Learned estimates of DFT results for known or invented materials (not first-principles results).

Task: estimate the ML-r2SCAN+U result for CoSrSbO₆ in C2.
Answer: mean field temperature 10.8 K